ML estimates for possibly hypothetical materials (not calculations)

With ML-r²SCAN+SOC, we obtain for KScSe2 (P63/mmc) an E_g (r2SCAN+SOC) of 1.66 eV. Calculations on niobium pentoxide (Pmmm) (at 300 K) with ML-DFT (r2SCAN) yield a thermal diffusivity α (lattice only) of 4.0 mm²/s.